These calculated values have been blurred a little, so none is exact.

For C migration by the interstitial mechanism in CoSi2 (Fm-3m, fluorite-type) (remark: The final single points moved r2SCAN's barrier by -0.31 eV, so it depends on the k-points, or on which electronic state a run finds; In r2SCAN a form with the displaced host atom further from the guest, or the host further rearranged, lies up to 0.5 eV below the lowest compact form), the migration barrier (at least along [0 1 1]) at the approximate r2SCAN level of theory is about 1.12 eV.
The approximate HSE06 prediction for the migration barrier (within the (0 0 1) plane) of Pᵢ diffusion in hexagonal La₂O₃ (P-3m1, trigonal, q=-1) is about 1.14 eV.
With exchange and correlation described by approximate HSE06 + spin-orbit coupling, the electron barrier from the first layer into the second for the interface of ZnₓCd₁₋ₓS (x = 0.25) with Ge, coherently strained to (110)-oriented Ge (remark: this method failed a lab check: barrier for electrons) is 0.39 eV.
With approximate r2SCAN (VASP, relaxed, k points: 3), the shift of the electron barrier for substitutional Ga on Ge site 5 of plane 3, with 2 Ge and 2 Si nearest neighbors, in wide sample 7 of an amorphous Ti₀.₅₀(Si,Ge)0.50 contact to Si₀.₅Ge₀.₅ is 0.07 eV.
For the metastable transition level above valence band (+3/+2) for N on O's site next to interstitial H in monoclinic ZrO2 (P21/c), the approximate HSE06 value is about 1.06 eV.
Question: For O incorporated on the As sublattice neighboring C incorporated on the As sublattice in zinc-blende AlAs (F-43m, cubic), what is the transition level below conduction band (0/-2) in approximate HSE06? Answer: about 0.29 eV.
The value we adopt for the approximate HSE06 + spin-orbit coupling electron barrier from the first layer into the second of the interface of InAs₁₋ₓPₓ (x = 0.875) with InₓAl₁₋ₓAs (x = 0.6875), coherently strained to (001)-oriented InP is about -0.12 eV.
At the approximate r2SCAN with HSE06 band edges level, the hole barrier for a-HfO₂ covered by crystalline Pt₃Al, with 7 O/nm² at the interface (remark: a learned potential made the glass; doubtful) is about 1.89 eV.
Turning to the a-Ti₀.₅₀Si₀.₅₀/Si interface (sample 12) with C in a cavity of the amorphous film (site 1, no adjacent atoms), the approximate r2SCAN (VASP, relaxed) segregation energy from the bulk amounts to about -0.7 eV.
Evaluating the metastable transition level above valence band (-2/-3) for Mg incorporated on the Al sublattice neighboring Ga incorporated on the Al sublattice in alpha-Al₂O₃ (remark: some electrons of Ga_Al–Mg_Al(-3) may be the host's own) with approximate r2SCAN gives about 6.8 eV.
Based on approximate HSE06, the segregation energy (from the interior of Ge) for Br in an interfacial interstitial site of the Ge-on-Si(110) heterostructure (1.59×10¹⁴ cm⁻²) (remark: another sort of site lies lower) is estimated at about 0.0 eV.
Evaluating the electron barrier from the first layer into the second for the interface of Si₀.₉₃₇₅Ge₀.₀₃₁₂₅Sn₀.₀₃₁₂₅ with Ge, coherently strained to (110)-oriented Ge with approximate HSE06 + spin-orbit coupling gives 0.42 eV.
Method: approximate HSE06 + spin-orbit coupling; property: electron barrier from the first layer into the second; structure: the interface of In₀.₁₈₇₅Al₀.₈₁₂₅As₀.₀₆₂₅Sb₀.₉₃₇₅ with GaSb, coherently strained to (001)-oriented GaSb; value: about -0.35 eV.
With the approximate r2SCAN+rVV10 functional, the work of separation for the C15 YPt₂(110)/orthorhombic InBr(010) interface (remark: this method failed a lab check: work of separation) works out to about 1.03 J/m².
The approximate PBE0 number for the binding energy (positive if they attract) (Ti_Zr(-1) + v_O(+1) → Ti_Zr–v_O(0)) of Ti on Zr's site next to a vacancy of O in monoclinic ZrO2 (P21/c) is 0.50 eV.
